Approximate values: calculated results with some random noise added.

If approximate HSE06 + spin-orbit coupling is used for the interface of Hg0.25Zn0.25Mg0.5S with Hg0.125Mg0.875S0.9375Te0.0625, pseudomorphic on GaAs(001), the resulting CBO (second layer relative to the first layer) is about 0.4 eV.
Density functional theory with approximate dielectric-dependent hybrid + spin-orbit coupling puts the CBO (second layer relative to the first layer) for the interface of β-Al1.25In0.25Ga0.5O3 with β-(AlxGa1−x)2O3 (x = 0.375), pseudomorphic on β-Al0.75Ga1.25O3(010) at about -0.1 eV.
Within the approximate HSE06 + spin-orbit coupling approximation, the CBO (second layer relative to the first layer) for Al0.6875Ga0.3125As0.5625Sb0.4375/In0.1875Al0.8125As on InP(001) takes the value -0.29 eV.
Within the approximate HSE06 + spin-orbit coupling approximation, the CBO (second layer relative to the first layer) for the interface of Zn0.875Mg0.125S0.5625Te0.4375 with Zn0.5625Cd0.4375S0.75Te0.25, pseudomorphic on GaAs(001) takes the value -0.61 eV.
With exchange and correlation described by approximate dielectric-dependent hybrid + spin-orbit coupling, the CBO (second layer relative to the first layer) for β-Al1.25Ga0.75O3/β-Al0.5Ga1.5O3 on β-Al1.25Ga0.75O3(−201) is about -0.6 eV.
For the CBO (second layer relative to the first layer) of Al0.375Ga0.625N/In0.25Al0.75N on GaN(0001), approximate HSE06 + spin-orbit coupling yields 0.10 eV.
Going by approximate HSE06 + spin-orbit coupling, the CBO (second layer relative to the first layer) for GaAs/In0.4375Al0.5625P on GaAs(110) should be about 0.03 eV.
When the interface of BaxPb1−xSnO3 (x = 0.5) with LaLuO3, pseudomorphic on Ba0.5Pb0.5SnO3(001) (remark: this method failed a lab check: barrier for electrons) is treated with approximate dielectric-dependent hybrid + spin-orbit coupling, the CBO (second layer relative to the first layer) is 4.1 eV.
